two-layer CrAgS2Te6 by ML-r2SCAN+rVV10 (remark: this method failed a lab check) -> interlayer separation energy 0.358 J/m²
two-layer Mn2As2Te5 by ML-r2SCAN+rVV10 (remark: this method failed a lab check) -> interlayer separation energy 0.351 J/m²